{"compound": "NbPdS2", "space_group": "P2_1/c", "method": "ML-r2SCAN+rVV10", "estimated E_gap [eV]": 0.00}
{"compound": "Na5BrCl4", "space_group": "Cmcm", "method": "ML-r²SCAN", "compression modulus [GPa]": 24.8}
{"compound": "Td-MoTe2/single-layer WSi2N4 contact", "method": "ML-r2SCAN+rVV10", "unrelaxed W_sep [J m-2]": 0.27}
{"compound": "SrB2O4", "space_group": "P2_1", "method": "ML-r²SCAN", "remark": "without LO-TO splitting", "maximum zone-center phonon frequency (no LO-TO splitting) [cm⁻¹]": 1307}
{"compound": "SrSnxTi1−xO3 (x = 0.5)/SrZrxSn1−xO3 (x = 0.5) interface on NdScO3(001)", "method": "an ML model of a dielectric-dependent hybrid + SOC", "remark": "this method failed a lab check", "conduction-band edge of SrZr0.5Sn0.5O3 above that of SrSn0.5Ti0.5O3 [eV]": 1.35}
{"compound": "Nb9B2N8", "space_group": "P-6m2", "method": "ML-r²SCAN", "compression modulus [GPa]": 334}
{"compound": "MgTiO3(10−14) (ilmenite structure) with a RuAl(110) overlayer", "method": "ML-r2SCAN+rVV10", "remark": "this method failed a lab check", "separation work [J m-2]": 1.26}
{"compound": "Y3PdSi2", "space_group": "Pnn2", "system": "pair of Si_Pd and Pd_Si antisite defects, charge: 0", "method": "ML-r²SCAN", "defect formation energy E_form of a closely spaced antisite pair [eV]": 0.86}
{"compound": "amorphous SiO2/HfO2 with an oxide layer of 50% Gd and 50% Nb", "method": "ML-r²SCAN", "remark": "a learned potential made the glass; this method failed a lab check; the HfO2 is largely crystalline", "Vt shift [V]": -0.208}
{"compound": "Ni4Zn3Al6Si", "space_group": "P6_3/mmc", "method": "ML-r²SCAN", "G-modulus [GPa]": 71}
{"compound": "Dy16O23(O2)", "space_group": "P1", "method": "ML-r²SCAN", "electron effective mass m* [m_e]": 1.12}
{"compound": "a-Se0.8Ge0.09Te0.08P0.03", "method": "ML-r2SCAN with HSE06's shift", "remark": "a learned potential made the glass; this method failed a lab check", "estimated optical gap E_opt from Tauc extrapolation [eV]": 1.37}
{"compound": "K2AgAs", "space_group": "Cmcm", "system": "at 300 K", "method": "ML-r²SCAN", "lattice thermal conductivity κ_pure of isotopically pure material [W/(m·K)]": 1.29}
{"compound": "ZnBi", "space_group": "F-43m", "system": "(110) surface plane", "method": "ML-r2SCAN+rVV10", "E_surf [J m-2]": 0.43}
{"compound": "Pd6Pt3Sn", "space_group": "P21/m", "system": "(10-1) surface", "method": "ML-r²SCAN", "workfunction [eV]": 4.93}
{"compound": "Zr4Sc3BO14", "space_group": "Cmce", "method": "ML-r²SCAN", "estimated E_gap [eV]": 3.39}
{"compound": "NaNbxSb1−xO3 (x = 0.5)/KxNa1−xSbO3 (x = 0.5) interface on KTaO3(001)", "method": "an ML model of a dielectric-dependent hybrid + SOC", "remark": "this method failed a lab check", "valence-band edge of NaNb0.5Sb0.5O3 above that of K0.5Na0.5SbO3 [eV]": 0.09}
{"compound": "InBeB", "space_group": "C2/m", "system": "(310) surface", "method": "ML-r²SCAN", "workfunction [eV]": 4.13}
{"compound": "Fm-3m Al(100) on I4/mcm CsN3(100)", "method": "ML-r2SCAN+rVV10 with HSE06 band edges", "remark": "this method failed a lab check", "Schottky barrier Φn [eV]": 1.91}
{"compound": "Ca7Zn10As2S14", "space_group": "Fmm2", "method": "ML-r²SCAN", "E_form [eV per atom]": -1.43}
{"compound": "Pt3Zn3Ge4", "space_group": "Im-3m", "system": "(211) surface plane", "method": "ML-r²SCAN", "E_surf [J m-2]": 0.95}
{"compound": "Zr3SiO8", "space_group": "I-42m", "system": "Al_Si, defect formation energy minimized over growth conditions", "method": "ML-r2SCAN with HSE06 band edges", "remark": "further charges may be stable", "ΔHf (EF = E_VBM + Eg/2) [eV]": -0.30}
{"compound": "NiCd(CO3)2", "space_group": "R-3", "method": "ML-r²SCAN", "high-frequency dielectric constant ε∞ (r2SCAN)": 3.36}
{"compound": "a-S0.7Ga0.15Ge0.15", "method": "an ML model of a learned potential", "mass density [g cm⁻³]": 2.63}